Estimates from a network trained on simulations for possibly hypothetical materials

Calculations on Ac2CaScSe4 (P4/mmm) with ML-DFT (r2SCAN) yield a bulk modulus K of 66 GPa.